Properties predicted by machine learning for real and hypothetical materials (not calculations)

Sr2BN2F (Pnma), Ga_N center by ML-r²SCAN with HSE06 band edges (remark: further charges may be stable) → (+1/0) thermodynamic transition level above the valence band edge 1.2 eV
Na3IO5 (Cmcm), F_O center by ML-HSE06 (remark: further charges may be stable) → (+1/0) thermodynamic transition level above the valence band edge 2.0 eV
ZnAlSbTe (Pmc21), Li on Zn's site by ML-r²SCAN with HSE06 band edges (remark: further charges may be stable) → (+1/0) thermodynamic transition level above the valence band edge 0.0 eV
Cs2H4TeO6 (C2/c), V_Cs center by ML-HSE06 (remark: further charges may be stable) → (+1/0) thermodynamic transition level above the valence band edge 0.7 eV
BeSnAs2 (P-4m2), N_As center by ML-HSE06 (remark: further charges may be stable) → (+1/0) thermodynamic transition level above the valence band edge 0.0 eV
Tl5BiS4 (C2/m), Cl_S center by ML-r²SCAN+rVV10 with HSE06 band edges (remark: further charges may be stable) → (+1/0) thermodynamic transition level above the valence band edge 0.8 eV
C4H4BrN2NaO3 (C2/c), W_Na center by ML-r²SCAN with HSE06 band edges (remark: further charges may be stable) → (+1/0) thermodynamic transition level above the valence band edge 3.1 eV
La3CuGeSe7 (P6_3), Nb_Cu center by ML-HSE06 (remark: further charges may be stable) → (+1/0) thermodynamic transition level above the valence band edge 1.6 eV